{"formula": "β-Ga2O3/β-Al0.5In0.5GaO3 on β-Al1.25In0.25Ga0.5O3(001)", "xc": "an ML model of a dielectric-dependent hybrid + spin-orbit coupling", "remark": "this method failed a lab check", "conduction band offset (β-Al0.5In0.5GaO3 relative to β-Ga2O3) [eV]": -0.08}
{"formula": "interface of β-Al0.25In0.5Ga1.25O3 with β-(Al0.375Ga0.625)2O3, coherently strained to (010)-oriented β-In0.25Ga1.75O3", "xc": "an ML model of a dielectric-dependent hybrid + spin-orbit coupling", "remark": "this method failed a lab check", "conduction band offset (β-Al0.75Ga1.25O3 relative to β-Al0.25In0.5Ga1.25O3) [eV]": 0.94}
{"formula": "interface of β-AlIn0.5Ga0.5O3 with β-Al0.5In0.25Ga1.25O3, coherently strained to (−201)-oriented β-Al0.5In0.5GaO3", "xc": "an ML model of a dielectric-dependent hybrid + spin-orbit coupling", "remark": "this method failed a lab check", "conduction band offset (β-Al0.5In0.25Ga1.25O3 relative to β-AlIn0.5Ga0.5O3) [eV]": -0.13}
{"formula": "β-Al0.75Ga1.25O3/β-Al0.5In0.25Ga1.25O3 on β-AlGaO3(010)", "xc": "an ML model of a dielectric-dependent hybrid + spin-orbit coupling", "remark": "this method failed a lab check", "conduction band offset (β-Al0.5In0.25Ga1.25O3 relative to β-Al0.75Ga1.25O3) [eV]": -0.64}
{"formula": "interface of La0.5Bi0.5Al0.75Sc0.25O3 with KTa0.25Nb0.75O3, coherently strained to (001)-oriented KTaO3", "xc": "an ML model of a dielectric-dependent hybrid + spin-orbit coupling", "remark": "this method failed a lab check", "conduction band offset (KTa0.25Nb0.75O3 relative to La0.5Bi0.5Al0.75Sc0.25O3) [eV]": -1.47}
{"formula": "interface of β-AlGaO3 with β-Al0.75In0.25GaO3, coherently strained to (−201)-oriented β-AlIn0.25Ga0.75O3", "xc": "an ML model of a dielectric-dependent hybrid + spin-orbit coupling", "remark": "this method failed a lab check", "conduction band offset (β-Al0.75In0.25GaO3 relative to β-AlGaO3) [eV]": -0.30}
{"formula": "β-Ga2O3/β-Al0.25Ga1.75O3 on β-Al0.75In0.25GaO3(001)", "xc": "an ML model of a dielectric-dependent hybrid + spin-orbit coupling", "remark": "this method failed a lab check", "conduction band offset (β-Al0.25Ga1.75O3 relative to β-Ga2O3) [eV]": 0.19}
{"formula": "interface of PbZr0.25Ti0.75O3 with BaTiO3, coherently strained to (001)-oriented GdScO3", "xc": "an ML model of a dielectric-dependent hybrid + spin-orbit coupling", "remark": "this method failed a lab check", "conduction band offset (BaTiO3 relative to PbZr0.25Ti0.75O3) [eV]": 0.01}
{"formula": "interface of β-Al1.25In0.25Ga0.5O3 with β-(Al0.75In0.25)2O3, coherently strained to (001)-oriented β-In0.5Ga1.5O3", "xc": "an ML model of a dielectric-dependent hybrid + spin-orbit coupling", "remark": "this method failed a lab check", "conduction band offset (β-Al1.5In0.5O3 relative to β-Al1.25In0.25Ga0.5O3) [eV]": 0.21}
{"formula": "interface of SrZr0.25Hf0.75O3 with SrHf0.25Ti0.75O3, coherently strained to (001)-oriented LaAl0.25Sc0.75O3", "xc": "an ML model of a dielectric-dependent hybrid + spin-orbit coupling", "remark": "this method failed a lab check", "conduction band offset (SrHf0.25Ti0.75O3 relative to SrZr0.25Hf0.75O3) [eV]": -1.95}
{"formula": "interface of β-Al0.75In0.5Ga0.75O3 with β-(Al0.625Ga0.375)2O3, coherently strained to (001)-oriented β-Ga2O3", "xc": "an ML model of a dielectric-dependent hybrid + spin-orbit coupling", "remark": "this method failed a lab check", "conduction band offset (β-Al1.25Ga0.75O3 relative to β-Al0.75In0.5Ga0.75O3) [eV]": 1.03}
{"formula": "interface of NaSbO3 with Ba0.5Sr0.5TiO3, coherently strained to (001)-oriented SrHf0.25Ti0.75O3", "xc": "an ML model of a dielectric-dependent hybrid + spin-orbit coupling", "remark": "this method failed a lab check", "conduction band offset (Ba0.5Sr0.5TiO3 relative to NaSbO3) [eV]": 1.29}
{"formula": "interface of Ca0.5Pb0.5SnO3 with CaZr0.75Ti0.25O3, coherently strained to (001)-oriented Sr0.5Ca0.5HfO3", "xc": "an ML model of a dielectric-dependent hybrid + spin-orbit coupling", "remark": "this method failed a lab check", "conduction band offset (CaZr0.75Ti0.25O3 relative to Ca0.5Pb0.5SnO3) [eV]": 0.57}
{"formula": "interface of β-Al0.25In0.5Ga1.25O3 with β-AlIn0.25Ga0.75O3, coherently strained to (−201)-oriented β-Ga2O3", "xc": "an ML model of a dielectric-dependent hybrid + spin-orbit coupling", "remark": "this method failed a lab check", "conduction band offset (β-AlIn0.25Ga0.75O3 relative to β-Al0.25In0.5Ga1.25O3) [eV]": 0.67}
{"formula": "interface of SrSn0.25Ti0.75O3 with KTaO3, coherently strained to (001)-oriented Ba0.5Sr0.5Zr0.25Ti0.75O3", "xc": "an ML model of a dielectric-dependent hybrid + spin-orbit coupling", "remark": "this method failed a lab check", "conduction band offset (KTaO3 relative to SrSn0.25Ti0.75O3) [eV]": -0.07}
{"formula": "Y0.5Bi0.5InO3/AgSbO3 on KTaO3(001)", "xc": "an ML model of a dielectric-dependent hybrid + spin-orbit coupling", "remark": "this method failed a lab check", "conduction band offset (AgSbO3 relative to Y0.5Bi0.5InO3) [eV]": -3.33}